Surrogate-model predictions

Compound  Case  Theory  Binding energy at E_F = mid-gap [eV]
polar orthorhombic HfO2  substitutional Ta on the Hf site immediately neighbouring Nb substituting for Hf  surrogate HSE06  0.04